According to an ML model of the study of adsorption in HSE06 (starting from r²SCAN's structures), the (201) surface of Hf3VC4 (space group Cmmm) has a HSE06 adsorption energy of O of 0.1 eV.

At the ML model of the study of adsorption in HSE06+D4 (starting from r²SCAN's structures) level, a (001) slab of Ti2C (dititanium carbide) (space group P4/nmm, tetragonal) shows an energy change on oxygen adsorption using the HSE06 hybrid functional with Grimme's D4 dispersion of -3.5 eV.